| Formula | Space group | System | Functional | Remark | Result |
|---|---|---|---|---|---|
| TlAlSiO4 | Pnma | - | ML-r2SCAN meta-GGA | - | ion-clamped dielectric constant (r²SCAN) 3.1 |
| AlPt3 | Pm-3m, #221 | aluminum–platinum anti-site defect pair, charge: 0 | ML-r2SCAN meta-GGA | - | energy required to interchange two atoms on nearby lattice sites 1.7 eV |
| MnAl8Re5Ag2Pd6 | R-3m | - | ML-r2SCAN meta-GGA | - | modulus of rigidity (G) 70 GPa |
| In0.25Ga0.75As0.1875P0.8125/In0.125Ga0.875As0.4375P0.5625 interface on InP(001) | - | - | ML-HSE06 + spin-orbit coupling | this method failed a lab check | VBM of In0.25Ga0.75As0.1875P0.8125 relative to In0.125Ga0.875As0.4375P0.5625 -0.1 eV |
| Ca4PdSe3 | Pmmn, #59 | - | ML-r2SCAN and r2SCAN+rVV10 | - | static dielectric constant ε_0 15 |
| La4IrMg2 | C2/m, #12 | - | ML-r2SCAN meta-GGA | - | modulus of rigidity (G) 15 GPa |
| Sc6InSe4 | Cmcm, #63 | - | ML-r2SCAN meta-GGA | - | electron-phonon resistivity at 300 K 120 μΩ·cm |
| MgTl8V7Ga8Cl48 | P312 | - | ML-r2SCAN+U+rVV10 | - | average electron effective mass 10 m_e |
| EuReH9 | P63/mmc, #194 | - | ML-HSE06 hybrid DFT | - | estimated energy gap 2.1 eV |
| Pr3MoSb | Pm-3m, #221 | - | ML-r2SCAN meta-GGA | - | incompressibility 64 GPa |
| amorphous Si27.6Ta8.2O41.1N23.1 | - | - | ML-r2SCAN meta-GGA | a learned potential made the glass | estimated gap with tail states 2.4 eV |
| AlSb(111)B [F-43m]/MgSiN2(010) [Pna21] heterojunction | - | - | ML-r2SCAN+rVV10 with HSE06 band edges | - | VBM of AlSb relative to MgSiN2 2.3 eV |
| bilayer ZrTcS4 | - | - | ML-r2SCAN+rVV10 | this method failed a lab check | interlayer separation energy 0.31 J m⁻² |
| MgZnSiS4 | I-4, #82 | - | ML-r2SCAN+rVV10 | - | modulus of rigidity (G) 23 GPa |
| Ba7Pd(BO3)6 | R-3 | - | ML-HSE06 hybrid DFT | - | electronic part of the relative permittivity (ε_el) 3.4 |
| ZnGa2S4(100) [I-4] covered by BaNb4O6(001) [P4/mmm] | - | - | ML-r2SCAN+rVV10 with HSE06 band edges | this method failed a lab check | electron barrier height 0.9 eV |